Estimates for ideal, clean interfaces

Task: estimate the ML-r2SCAN+rVV10 result for a film of CuInSe2 (101) on NbFeSb (110).
Answer: work of separation 1.62 J/m²

Task: estimate the ML-r2SCAN+rVV10 result for P63/mmc TaS2(0001) on Cmcm Ca3VN3(010) (remark: this method failed a lab check: work of separation).
Answer: work of separation 1.51 J/m²

Task: estimate the ML-r2SCAN+rVV10 result for a film of Nb2B3 (010) on La2SiO5 (100) (remark: this method failed a lab check: work of separation).
Answer: work of separation 1.81 J/m²

Task: estimate the ML-r2SCAN+rVV10 result for a film of NbRh3 (110) on AgAuF4 (110) (remark: this method failed a lab check: work of separation).
Answer: work of separation 3.56 J/m²

Task: estimate the ML-r2SCAN+rVV10 result for a film of LaSe (100) on CdTe (100) (remark: this method failed a lab check: work of separation).
Answer: work of separation 0.87 J/m²

Q: What does ML-r2SCAN+rVV10 give for a film of Ag (111) on ZrIr3 (111)?
A: The work of separation is 3.23 J/m².

Q: What does ML-r2SCAN+rVV10 give for Bi(0001) on TiSi2(001) (C54 structure) (remark: this method has passed no lab check, and failed one on pairs that react)?
A: The work of separation is 1.01 J/m².

Task: estimate the ML-r2SCAN+rVV10 result for a film of YSb (100) on RbNdS2 (10-14) (remark: this method failed a lab check: work of separation).
Answer: work of separation 0.89 J/m²

Q: What does ML-r2SCAN+rVV10 give for a film of BaSnO3 (100) on KYS2 (0001)?
A: The work of separation is 0.73 J/m².

Task: estimate the ML-r2SCAN+rVV10 result for Al (001) in contact with TaN-ended Ta2N (10−11) (ε-Fe2N type) (remark: this method has passed no lab check, and failed one on pairs that react).
Answer: work of separation 2.45 J/m²

Q: What does ML-r2SCAN+rVV10 give for a film of ScRh3 (100) on LaZn5 (0001)?
A: The work of separation is 4.15 J/m².

Task: estimate the ML-r2SCAN+rVV10 result for a film of Au (111) on Hf3Ge2 (110).
Answer: work of separation 3.59 J/m²

Q: What does ML-r2SCAN+rVV10 give for Im-3m W(110) on P63mc BeO(11-20) (remark: this method failed a lab check: work of separation)?
A: The work of separation is 1.23 J/m².

Q: What does ML-r2SCAN+rVV10 give for a film of LaRu2 (110) on HoTl (110)?
A: The work of separation is 3.1 J/m².

Task: estimate the ML-r2SCAN+rVV10 result for a film of GaGeTe (0001) on Pr2O2S (0001).
Answer: work of separation 0.42 J/m²

Task: estimate the ML-r2SCAN+rVV10 result for I4/mmm TiAl3(001) on P-3m1 AgScSe2(10-14) (remark: this method failed a lab check: work of separation).
Answer: work of separation 1.92 J/m²

Task: estimate the ML-r2SCAN+rVV10 result for F-43m CuI(100) on Pm-3m BaSnO3(100).
Answer: work of separation 0.78 J/m²

Task: estimate the ML-r2SCAN+rVV10 result for a film of CuAlSe2 (101) on SmSF (001).
Answer: work of separation 0.41 J/m²

Q: What does ML-r2SCAN+rVV10 give for Au (001) in contact with OsB2 (110) (ruthenium diboride type) (remark: this method has passed no lab check, and failed one on pairs that react)?
A: The work of separation is 2.78 J/m².

Q: What does ML-r2SCAN+rVV10 give for Y (0001) in contact with HfSi (111) (FeB type) (remark: this method has passed no lab check, and failed one on pairs that react)?
A: The work of separation is 2.72 J/m².

Q: What does ML-r2SCAN+rVV10 give for a film of LiPd (10-10) on PdGa (100)?
A: The work of separation is 2.86 J/m².

Task: estimate the ML-r2SCAN+rVV10 result for a film of InS (010) on P (010).
Answer: work of separation 0.25 J/m²

Task: estimate the ML-r2SCAN+rVV10 result for a film of Xe (110) on InGaSb2 (001) [zincblende (100)].
Answer: work of separation 0.15 J/m²

Q: What does ML-r2SCAN+rVV10 give for Fm-3m PbF2(111) on R3m MoS2(0001)?
A: The work of separation is 0.3 J/m².

Task: estimate the ML-r2SCAN+rVV10 result for W (110) in contact with Al-ended Ti2AlN (0001) (211 MAX type) (remark: this method has passed no lab check, and failed one on pairs that react).
Answer: work of separation 4.77 J/m²

Task: estimate the ML-r2SCAN+rVV10 result for a film of Cs2GeF6 (110) on Na3OCl (110).
Answer: work of separation 0.46 J/m²

Q: What does ML-r2SCAN+rVV10 give for a film of Pt2Ge (10-11) on Ga (100)?
A: The work of separation is 2.73 J/m².

Q: What does ML-r2SCAN+rVV10 give for a film of TiN (100) on NbAs (001)?
A: The work of separation is 2.86 J/m².

Q: What does ML-r2SCAN+rVV10 give for a film of Cu3Al (001) on Mg (10-10)?
A: The work of separation is 2.17 J/m².

Task: estimate the ML-r2SCAN+rVV10 result for a film of Al (110) on Sb2TeSe2 (0001) (remark: this method failed a lab check: work of separation).
Answer: work of separation 0.45 J/m²

Task: estimate the ML-r2SCAN+rVV10 result for a film of MnIr (110) on Ir3Si (001).
Answer: work of separation 5.85 J/m²

Task: estimate the ML-r2SCAN+rVV10 result for In (101) in contact with Ta-ended Ta2N (10−11) (ε-Fe2N type) (remark: this method has passed no lab check, and failed one on pairs that react).
Answer: work of separation 3.11 J/m²